Machine-learning estimates, not calculations

When I41/amd Sn(101) on P-4m2 CdZnTe2(100) [zincblende (110)] is calculated with ML-predicted r2SCAN+rVV10 (remark: this method failed a lab check: work of separation), the work of separation (WoS) is 0.5 J/m2.
We ran ML-predicted r2SCAN+rVV10 on TmIn<sub>3</sub>(110) deposited on CuGaS<sub>2</sub>(110) (remark: this method failed a lab check: work of separation) and found that its work of separation (WoS) is 1.3 J/m2.
When Pm-3m TbZn(100) on Fd-3m C(110) is calculated with ML-predicted r2SCAN+rVV10 (remark: this method failed a lab check: work of separation), the work of separation (WoS) is 4.7 J/m2.
When AlInP<sub>2</sub>(001) [zincblende (100)] deposited on AlInAs<sub>2</sub>(001) [zincblende (100)] is calculated with ML-predicted r2SCAN+rVV10, the work of separation (WoS) is 1.2 J/m2.
When Fm-3m PbTe(111) on P-3m1 BaMg2As2(0001) is calculated with ML-predicted r2SCAN+rVV10, the work of separation (WoS) is 0.7 J/m2.
When FePd(001) deposited on SrZnF<sub>4</sub>(001) is calculated with ML-predicted r2SCAN+rVV10 (remark: this method failed a lab check: work of separation), the work of separation (WoS) is 1.2 J/m2.
When La<sub>2</sub>O<sub>2</sub>S(0001) deposited on SiO<sub>2</sub>(001) (I-42d) is calculated with ML-predicted r2SCAN+rVV10, the work of separation (WoS) is 2.3 J/m2.
When Ni<sub>3</sub>Sn<sub>4</sub>(100) deposited on Ru(0001) is calculated with ML-predicted r2SCAN+rVV10, the work of separation (WoS) is 3.2 J/m2.
We ran ML-predicted r2SCAN+rVV10 on P63/mmc InGaO3(0001) on Pnma SrZrO3(001) and found that its work of separation (WoS) is 1.8 J/m2.
We ran ML-predicted r2SCAN+rVV10 on ScRh<sub>3</sub>(110) deposited on hexagonal Co(10-10) and found that its work of separation (WoS) is 4.5 J/m2.
When In(101) on Y2Si2O7(111) (thortveitite structure) is calculated with ML-predicted r2SCAN+rVV10 (remark: this method failed a lab check: a work of adhesion's change between two substrates), the interfacial cleavage energy is 0.5 J/m2.
We ran ML-predicted r2SCAN+rVV10 on LaNi<sub>2</sub>(100) deposited on TaN(10-10) (P-6m2) and found that its work of separation (WoS) is 2.5 J/m2.
We ran ML-predicted r2SCAN+rVV10 on LaTe(100) deposited on BaSi<sub>2</sub>O<sub>5</sub>(100) (remark: this method failed a lab check: work of separation) and found that its work of separation (WoS) is 0.6 J/m2.
When cubic C(100) deposited on Sb<sub>2</sub>Te<sub>3</sub>(0001) is calculated with ML-predicted r2SCAN+rVV10, the work of separation (WoS) is 0.6 J/m2.
We ran ML-predicted r2SCAN+rVV10 on a Li(110) coating on HfO<sub>2</sub>(100) (polar orthorhombic hafnia type) (remark: this method failed a lab check: a work of adhesion's change between two substrates) and found that its interfacial cleavage energy is 1.6 J/m2.
We ran ML-predicted r2SCAN+rVV10 on Ba<sub>4</sub>Sb<sub>2</sub>O(101) deposited on Sc<sub>2</sub>S<sub>3</sub>(001) and found that its work of separation (WoS) is 0.9 J/m2.